According to ML-r²SCAN+rVV10 with HSE06 band edges, bromine incorporated on the selenium sublattice (Br_Se) in Ba3P2Se8 in P2_1/c, No. 14 (remark: further charges may be stable) has a (0/-1) level relative to the valence band maximum of 1.17 eV.

At the ML-r²SCAN with HSE06 band edges level, Al on Si's site in Cu2ZnSiS4 in Pmn21 (in the growth that favours it most) (remark: further charges may be stable) shows a midgap formation energy of -0.14 eV.

According to ML-RPBE, the (100) surface of Pt9Cu2In in P4/mmm has an oxygen adsorption energy calculated with the RPBE functional of 1.23 eV.

According to ML-r²SCAN+U+rVV10, the (11-3) surface plane of iron chromium oxide (Fe2Cr3O12) in P2_1/c, No. 14 has an ionisation energy of 8.17 eV.

At the ML-r²SCAN+U level, lithium calcium oxide (Li5CaO4) in P-1, No. 2 shows a conduction-band effective mass of 3.5 m₀.

At the ML-r²SCAN+rVV10 level, a film of scandium trialuminide (111) on TaN-terminated ditantalum nitride (−12−11) (remark: this method failed a lab check) shows a separation work of 3.12 J m-2.

According to ML-r2SCAN meta-GGA, intermetallic Fe5ZnAl4 in P1, No. 1 has a plasma frequency ω_p of 2.08 eV.

At the ML-r2SCAN meta-GGA level, KTaH2SO3 in Pbcm shows a conduction-band effective mass of 1.45 m₀.

At the ML-r²SCAN+U level, MoGeO4 in P21/c (remark: without LO-TO splitting) shows a top zone-centre optical mode of 806 cm⁻¹.

At the ML-r2SCAN meta-GGA level, OsAsB4 in P2_1, No. 4 shows a formation energy per atom of -0.05 eV per atom.

At the ML-r²SCAN+rVV10 level, intermetallic Hf2NiRu in Fm-3m, No. 225 shows a bulk modulus B of 188 GPa.

According to ML-HSE06 hybrid DFT, ordered Hg0.5Cd0.5In2Se4 in F-43m, No. 216 has an estimated E_gap of 0.67 eV.

At the ML-HSE06 + spin-orbit coupling level, the magnesium sulfide–In0.25Al0.75As0.1875P0.8125 heterointerface, pseudomorphic on ZnSe(001) (remark: this method failed a lab check) shows a valence band offset (MgS relative to In0.25Al0.75As0.1875P0.8125) of -1.96 eV.

At the ML-r2SCAN meta-GGA level, Ba11Si2MoH12O11 in P312, No. 149 shows a total (electronic + ionic) dielectric constant of 13.8.

At the ML-r²SCAN on a learned potential's paths level, migration of the tin vacancy in intermetallic Cr2Sn6Pt in Fmmm, No. 69 (path: the easiest) shows a migration barrier of 0.43 eV.

At the ML-HSE06 hybrid DFT level, the (01-15) surface plane of silver scandium oxide (AgScO2) in R-3m, No. 166 (from the bulk band edges) shows an ionisation energy of 5.35 eV.

According to ML-r²SCAN+rVV10, melt-quenched amorphous (HfO2)0.925(Al2O3)0.075 (remark: a learned potential made the glass) has an E_form of -3.67 eV per atom.

At the ML-r2SCAN meta-GGA level, the intermetallic Ca5Pt2(100) surface in C2/c, No. 15 shows a surface energy of 0.65 J m-2.

According to ML-r2SCAN meta-GGA, the (0001) surface plane of lead hafnium oxide (PbHfO3) in R-3, No. 148 has an ionisation energy of 4.97 eV.

At the ML-G0W0 with spin-orbit coupling level, SrTiF6 in R-3 shows an estimated E_gap of 9.84 eV.

At the ML-r2SCAN meta-GGA level, filled skutterudite Os4PrSb12 (remark: 4f levels left out) shows an estimated E_gap of 0.00 eV.

According to ML-r²SCAN+rVV10, Ge5Sb6Te3As12Au2Se6 in P1, No. 1 (remark: without LO-TO splitting) has a top zone-centre optical mode of 281 cm⁻¹.

At the ML-DFT (PBEsol) level, the (112) surface of La2CdNi6C6 in P4/mbm shows a workfunction of 3.55 eV.

At the ML-r²SCAN+rVV10 level, melt-quenched amorphous Ag19Te81 (remark: a learned potential made the glass) shows an E_form of 0.08 eV per atom.